Regarding Ni₂.₉Co₀.₁Sn₄, its ML-estimated Poisson's ratio is 0.30.